Estimates, from a fitted model

Columns: ML-estimated band gap [electron volts]; ML-estimated linear thermal expansion coefficient [10⁻⁶/K]; ML-estimated thermal conductivity [W/(m K)]; ML-estimated rigidity modulus [GPa]; ML-estimated static relative permittivity
Cs$_{2}$Lu$_{2}$Ag$_{2}$W$_{4}$S$_{17}$ is 1.81 14.8 0.91 14 10.5
Ge$_{0.93}$Sn$_{0.07}$O$_{2}$ (space group P4$_{2}$/mnm) is 4.55 5.7 35.1 140 14.4
Cs$_{1.25}$Rb$_{0.75}$Cd$_{3}$Te$_{4}$ (space group Ibam) is 2.32 22.5 0.448 9 10.3
MgInGaTe$_{4}$ is 1.70 9.1 1.52 15 10.8
Ag$_{3.8}$Ba$_{6}$Sn$_{3.2}$S$_{16}$ is 2.23 13.6 0.71 22 15.0
InGaCuS3.325Se0.175 is 1.91 8.4 2.21 27 10.1
Zn0.8Mn0.2O is 3.12 4.3 10.6 40 8.7
RbNiBr$_{0.9}$F$_{2.1}$ is 3.70 23.7 1.78 20 5.6